* K<sub>5</sub>Hf<sub>2</sub>F<sub>13</sub> (space group C2/m): ML-DFT (r2SCAN) formation energy -3.66 eV/atom
* Ir<sub>3</sub>Pt<sub>2</sub>P<sub>2</sub> (space group R-3m), (0001)-oriented surface: ML-RPBE adsorption energy of CO by RPBE -1.21 eV